Values estimated by a neural network for known or invented materials (not calculations)

formula, space group, functional, result
Y₂Sc₂Zn₁₇Cu₁₇, P4̄2₁m, ML-r²SCAN, shear modulus 44.3 GPa
Mg₁₀PtSn₄, I4/m, ML-r²SCAN+rVV10, bulk modulus 50.1 GPa